Machine-learning estimates, not calculations

Formula; Symmetry; Case; Functional; Remark; Result
HfSiO4; I41/amd; Si on Hf's site next to Sn on Si's site; ML-predicted HSE06; -; pairing energy for (Si_{Hf}–Sn_{Si})^× formed from Si_{Hf}^× + Sn_{Si}^× (isolated defects minus complex) 0.72 eV
wurtzite GaN; -; pair made of C at an interstitial site and a La dopant on a Ga site (C_{i}–La_{Ga}); ML-predicted HSE06; -; pairing energy for (La_{Ga}–C_{i})^× formed from La_{Ga}^× + C_{i}^× (isolated defects minus complex) 0.42 eV
monoclinic HfO2; P21/c; interstitial Li next to interstitial O; ML-predicted HSE06; shallow levels aren't counted; (+/-) CTL above the VBM 2.12 eV
α-Al2O3; R-3c; Li on Al's site next to Zr on Al's site; surrogate HSE06; shallow levels aren't counted; (+/0) CTL below the CBM 7.26 eV
bixbyite In2O3; Ia-3; pair made of an As dopant on an O site and an As dopant on an O site (As_{O}–As_{O}); ML-predicted HSE06; shallow levels aren't counted; (8+/4+) CTL above the VBM 0.22 eV
low quartz (SiO2); -; pair made of a Na dopant on a Si site and a Cd dopant on a Si site (Na_{Si}–Cd_{Si}); ML-predicted HSE06; shallow levels aren't counted; (-/2-) CTL below the CBM 4.54 eV
c-BN; -; pair made of the N vacancy and a Sc dopant on a B site (V_{N}–Sc_{B}); ML-estimated HSE06; -; pairing energy for (Sc_{B}–V_{N})^••• formed from Sc_{B}^× + V_{N}^••• (isolated defects minus complex) 2.26 eV
4H-SiC; P6_3mc; pair made of a C self-interstitial and a Sr dopant on a C site (C_{i}–Sr_{C}); ML-predicted HSE06; shallow levels aren't counted; (0/-) CTL above the VBM 2.53 eV
monoclinic Ga2O3; -; pair made of N at an interstitial site and an In dopant on a Ga site (N_{i}–In_{Ga}); surrogate HSE06; -; pairing energy for EF = Ev + Eg/2 (isolated defects minus complex) -0.11 eV
wurtzite AlN; P6_3mc; pair made of an Y dopant on an Al site and a N antisite on the Al site (Y_{Al}–N_{Al}); ML-HSE06; shallow levels aren't counted; (3-/4-) CTL below the CBM 0.32 eV
alpha-quartz GeO2; P3121; Ni on Ge's site next to S on O's site; estimated HSE06; -; pairing energy for (Ni_{Ge}–S_{O})^••• formed from Ni_{Ge}^• + S_{O}^•• (isolated defects minus complex) 2.78 eV
monoclinic ordered Hf0.5Zr0.5O2; Pc; pair made of a Zn dopant on a Zr site and a Ba dopant on a Zr site (Zn_{Zr}–Ba_{Zr}), an ordered alloy; ML-estimated HSE06; -; pairing energy for (Ba_{Zr}–Zn_{Zr})^× formed from Ba_{Zr}^× + Zn_{Zr}^× (isolated defects minus complex) 1.6 eV
cubic Y2O3; Ia-3; In on Y's site next to Mg on Y's site; ML-estimated HSE06; -; pairing energy for (In_{Y}–Mg_{Y})′′′ formed from In_{Y}′′ + Mg_{Y}′ (isolated defects minus complex) -0.28 eV
monoclinic ZrO2; -; pair made of a Na dopant on a Zr site and a Hf dopant on a Zr site (Na_{Zr}–Hf_{Zr}); ML-HSE06; shallow levels aren't counted; (-/3-) CTL above the VBM 1.63 eV
ZB GaAs; -; pair made of a Ge dopant on a Ga site and a C dopant on a Ga site (Ge_{Ga}–C_{Ga}); surrogate HSE06; shallow levels aren't counted; (2+/0) CTL above the VBM 0.97 eV
rutile SnO2; -; pair made of a W dopant on a Sn site and a Sr dopant on a Sn site (W_{Sn}–Sr_{Sn}); ML-estimated HSE06; -; pairing energy for (Sr_{Sn}–W_{Sn})^•• formed from Sr_{Sn}^× + W_{Sn}^•• (isolated defects minus complex) 0.76 eV
2H-MoS2; -; pair made of Be at an interstitial site and a Cl dopant on a S site (Be_{i}–Cl_{S}); surrogate HSE06; -; pairing energy for (Cl_{S}–Be_{i})^× formed from Cl_{S}^× + Be_{i}^× (isolated defects minus complex) 0.43 eV
diamond cubic Si; -; pair made of a substitutional Pd atom and a substitutional N atom (Pd_{Si}–N_{Si}); surrogate HSE06; -; pairing energy for (N_{Si}–Pd_{Si})^× formed from N_{Si}^× + Pd_{Si}^× (isolated defects minus complex) 1.55 eV
diamond (C); -; pair made of Mn at an interstitial site and a monovacancy (Mn_{i}–V_{C}); ML-predicted HSE06; -; pairing energy for neutral pair from neutral constituents (isolated defects minus complex) 9.32 eV
anatase TiO2; I4_1/amd; pair made of C at an interstitial site and a Mg dopant on a Ti site (C_{i}–Mg_{Ti}); estimated HSE06; shallow levels aren't counted; (0/-) CTL above the VBM 3.59 eV
wurtzite ZnO; P6_3mc; pair made of Cu at an interstitial site and a Sb dopant on a Zn site (Cu_{i}–Sb_{Zn}); surrogate HSE06; -; pairing energy for (Sb_{Zn}–Cu_{i})^× formed from Sb_{Zn}^• + Cu_{i}^• + 2 e⁻ (isolated defects minus complex) -0.06 eV